Machine-learning estimates, not calculations

Task: estimate the ML-predicted r2SCAN+rVV10 result for P63/mmc Ti2AlN(0001) on P63/mmc AgCoO2(0001) (remark: this method failed a lab check: work of separation).
Answer: separation work 3.1 J m-2